# Neural-network predictions for real and hypothetical materials (not simulated directly)

ML-r2SCAN+rVV10 predicts that monolayer WSi2N4 on Ti3C2Cl2 has an energy per unit area to separate the interface into unrelaxed slabs of 0.30 J/m2.

an ML model of the study of a defect (r2SCAN, against HSE06's band edges) gives Ti on Al's site in Al2SiSe in I-42d (remark: further charges may be stable) a defect formation energy at mid-gap under the most favorable growth conditions of 2.72 eV.

ML-r²SCAN gives the (100) surface of U3Fe2C in P4132 a work function of 3.31 eV.

ML-r2SCAN+rVV10 predicts that monolayer MoSSe (Se side down) on RhTe2 has an energy per unit area to separate the interface into unrelaxed slabs of 0.32 J/m2.

ML-r²SCAN gives Al3H4F5 in C2/c a hole effective mass of 2.02 mₑ.

ML-r²SCAN gives NaF (sodium fluoride) in P6_3/mmc an ε∞ (r2SCAN) of 1.86.

ML-r2SCAN+rVV10 with HSE06 band edges predicts that a CuPd(110) coating on zinc blende-type SiC(110) has a barrier height ΦBn of 0.79 eV.

ML-DD-RSH-CAM with spin-orbit coupling predicts that ordered BSe0.9375Te0.0625 in Cm has a predicted bandgap energy of 2.67 eV.